Rough figures, taken from calculations and perturbed at random

We ran approximate DFT-r2SCAN on migration of the Ge interstitial in corundum aluminum(III) oxide (charge state +4) and found that its 3D migration barrier is 3.42 eV. We ran approximate DFT-HSE06 on Al on Mg's site next to a vacancy of Mg in MgO (space group Fm-3m) and found that its E_bind for Al_Mg^• + V_Mg′ -> (Al_Mg-V_Mg)^× (isolated defects minus complex) is 0.28 eV.